Learned estimates of DFT results for materials that may not exist (not calculations):

[ML-r2SCAN meta-GGA] LiBe(CO3)(OH) (Pmn21), neutral Li vacancy, Li-rich: formation energy = 5.97 eV
[ML-r2SCAN meta-GGA] Fe₅Si₃ (Pbam, no. 55), neutral silicon vacancy, Si-rich: formation energy = 1.52 eV
[ML-r2SCAN with HSE06 band edges] Pt₃Sn/silicon(100) stack (remark: this method failed a lab check): electron Schottky barrier = 0.65 eV
[ML-r2SCAN meta-GGA] Rb2ScPuO6 (Fm-3m): electronic contribution to the dielectric constant = 5.30
[ML-r2SCAN+rVV10] Y₃SbO₇ (Amm2, no. 38): valence-band hole effective mass = 2.05 m0
[ML-r2SCAN+U] Cu₂Si₂O₅ (I422, no. 97): electron band mass = 0.79 m0
[an ML model of the study of adsorption in HSE06+D4 (starting from r2SCAN's structures)] Rh3Si (P63/mmc), (0001) surface: E_ads of OH (HSE06+D4) = -0.10 eV
[ML-r2SCAN+rVV10] hexagonal lanthanum(0001)/Ba₃As₁₄(001) (remark: this method failed a lab check): work of separation per unit area = 2.54 J/m2
[ML-HSE06 hybrid DFT] Sr₃GaSnIrO₇(011) surface (P2₁, no. 4), from the bulk band edges: ionisation energy = 4.24 eV
[ML-HSE06 + SOC] GaSb/InAs0.4375P0.5625 on GaSb(001) (remark: this method failed a lab check): valence band discontinuity ΔEv (positive if higher in GaSb) = 0.68 eV
[ML-r2SCAN meta-GGA] W (tungsten) (Im3̄m, no. 229), Ti at infinite dilution: heat of solution with respect to the pure elemental solute = -0.75 eV
[ML-r2SCAN meta-GGA] MgHf on amorphous HfO2 (remark: a learned potential made the glass): unrelaxed work of separation = 2.29 J/m2
[ML-r2SCAN meta-GGA] amorphous Zr82Ta18 oxide (remark: a learned potential made the glass): static dielectric constant ε0 = 23.5
[ML-r2SCAN meta-GGA] KGa₁₄Cu₁₁Se₇S₂₅ (C2, no. 5): enthalpy of formation = -0.67 eV per atom
[ML-r2SCAN meta-GGA] Gd2Cu2V (P4/mbm): ħω_p (r²SCAN) = 2.42 eV
[ML-r2SCAN meta-GGA] Zr₃Cu₂P₄ (R3̄m, no. 166), neutral copper vacancy, Cu-rich: formation energy = 0.30 eV
[ML-HSE06 hybrid DFT] Cs₄MnSb₂Br₁₂ (R3̄m, no. 166): estimated bandgap = 2.72 eV
[an ML model of a learned potential] amorphous Al70Y14Sc10Sb6 oxide: mass density ρm = 3.57 g/cm^3
[ML-r2SCAN+rVV10] P41212 SiO2(100) on R-3m B6As(10-11) (remark: this method failed a lab check): work of separation per unit area = 3.07 J/m2
[ML-r2SCAN meta-GGA] NaCu₃Cl₇ (P1̄, no. 2): B0 = 17.6 GPa
[ML-r2SCAN+rVV10] InSnSe₃ (P3̄1m, no. 162): electron band mass = 0.153 m0
[ML-r2SCAN meta-GGA] Bi₂Cu₇Pb (P4̄m2, no. 115): B0 = 84 GPa
[ML-r2SCAN meta-GGA] ScCu₂₄Zn₇(111) surface (Pm3̄m, no. 221): surface formation energy = 1.49 J/m2
[ML-r2SCAN, quasi-harmonic to first order] ZnAs₄O₉ (P2/c, no. 13): αV/3 at 300 K (r2SCAN) = 7.4 ppm/°C